Estimated by a model fitted to DFT

ML-estimated HSE06 hybrid DFT run on hexagonal lanthanum(III) oxide in P-3m1, #164, complex formed by a cadmium atom occupying a lanthanum lattice site and a phosphorus atom occupying a lanthanum lattice site (Cd_La–P_La) (remark: shallow levels aren't counted) finished: transition level (3-/4-) above E_v = 4.88 eV